Surrogate-model predictions

ML-predicted r2SCAN+rVV10 predicts that cubic Mg2Ge (111)/cubic ZnSe (110) has a work of separation per unit area of 0.63 J/m^2. ML-predicted r2SCAN+rVV10 gives monoclinic Ga4GeO8 (001)/rhombohedral AlF3 (01-12) a work of separation per unit area of 0.87 J/m^2. ML-predicted r2SCAN+rVV10 gives orthorhombic CaAg (111)/cubic Pd3Sn (100) a work of separation per unit area of 2.93 J/m^2. ML-predicted r2SCAN+rVV10 predicts that fcc Pt (111)/delafossite PtCoO2 (01-12) has a work of separation per unit area of 2.37 J/m^2. ML-predicted r2SCAN+rVV10 predicts that I41/amd Zr9S2(001) on I4/mmm VNi3(001) has a work of separation per unit area of 4.28 J/m^2. ML-predicted r2SCAN+rVV10 gives cubic Ge (111)/rhombohedral Sb2Te2Se (0001) a work of separation per unit area of 0.72 J/m^2. ML-predicted r2SCAN+rVV10 gives cubic AuZn (100)/monoclinic Ba3P14 (010) (remark: this method failed a lab check: work of separation) a work of separation per unit area of 0.93 J/m^2. ML-predicted r2SCAN+rVV10 predicts that Pm-3m LuMg(100) on Im-3m Ta(100) has a work of separation per unit area of 2.93 J/m^2.